Estimates, from a fitted model

# ML-estimated coefficient of thermal conductivity [W m⁻¹ K⁻¹]; ML-estimated ΔH_f [eV/atom]; ML-estimated Young's modulus [GPa]; ML-estimated bulk modulus B [GPa]
cesium manganese silver sulfide (Cs3Mn3Ag5S7) = 0.446 -0.82 33.1 29.5
vanadium carbide (V7C3) = 21.2 -0.50 290 238
Cs2PtS2 = 1.31 -1.08 39.7 36.1
zirconium selenide (ZrSe) = 6.3 -1.45 164 118
Br6Ge4Se (Imm2) = 0.64 -0.53 23.1 17.2
La2S5Ti = 1.23 -2.12 95 73
copper cobalt tin sulfide (CuCo0.7Sn1.3S4) = 1.27 -0.54 83 72
mercury beryllium sulfide (Hg0.97Be0.03S) = 0.85 -0.27 38.3 45.2
indium iron oxide (In2FeO4) = 7.4 -1.79 143 164
Ca8Sn3Ge = 0.96 -0.72 49.2 35.8
vanadium sulfide (VS3) = 3.78 -0.83 62 42.7
BaAl2SiSe6 = 0.73 -1.24 49.0 35.8
zirconium titanium nickel antimonide (Zr0.85Ti0.15NiSb) = 6.3 -0.74 167 122
cobalt nitride (CoN3) = 20.6 0.52 170 107
BaGeS3 (P212121) = 1.04 -1.37 39.8 29.2
Ti0.82Ta0.18 (P6/mmm) = 15.1 -0.02 135 116
Yb3NbO7 = 1.59 -3.53 197 154
barium lanthanum fluoride (Ba0.56La0.001F2.44) = 1.28 -2.40 31.4 34.8
COBr = 2.40 -0.46 14.2 8.6
intermetallic BiCuTa2 = 9.4 0.03 106 110
BeSiAs2 = 63 -0.29 142 87
MgH4P2S8 (P-1) = 1.82 -0.48 24.5 14.9
molybdenum vanadium telluride (Mo0.9V0.1Te2) = 7.2 -0.31 67 38.3
N0.04C0.96 = 108 0.04 241 125